Surrogate-model predictions

Crystal & Symmetry & Case & Method & Result \\
\hline
HfO2 & P21/c & Ru migration by the interstitial mechanism, monoclinic, charge +2 & surrogate DFT-HSE06 & migration barrier 3.68 eV \\
4H-SiC & P63mc & Bi_C-Au_C complex & surrogate DFT-HSE06 & association energy (energy cost of separating the pair) for E_F = E_v + E_g/2 1.13 eV \\